Compound & Space group & System & Functional & Direction-averaged surface stress (tensile positive) [N/m] \\
\hline
SiTc3Y & P4/nmm & (110) surface & ML-r2SCAN meta-GGA & 1.90 \\
C2NbTi & R-3m & (10-11) surface & ML-r2SCAN meta-GGA & -0.02 \\
As4GaHf & C2/m & (20-1) surface & ML-r2SCAN meta-GGA & 0.75 \\
Zn2W & Cmcm & (010) surface & ML-r2SCAN meta-GGA & 2.13 \\
Fe2Ge3Tb3 & Cmcm & (010) surface & ML-r2SCAN meta-GGA & 1.01 \\
O6SbScSr2 & P2 & (11-1) surface & ML-r2SCAN meta-GGA & 0.60 \\
CGe3In5Sc5Sn3 & P-31m & (10-11) surface & ML-r2SCAN meta-GGA & 1.25 \\
BaF4Zn & Cmcm & (001) surface & ML-r2SCAN meta-GGA & 0.54 \\
Ga4Ge2Sr & I4/mcm & (101) surface & ML-r2SCAN meta-GGA & 0.77 \\
Y2MgPt2 & Immm & (001) surface & ML-r2SCAN meta-GGA & 1.19 \\
Bi2O6Sr & P-31m & (0001) surface & ML-r2SCAN meta-GGA & -1.12 \\
Pb4Rb2Sn7 & P-1 & (001) surface & ML-r2SCAN meta-GGA & 0.19 \\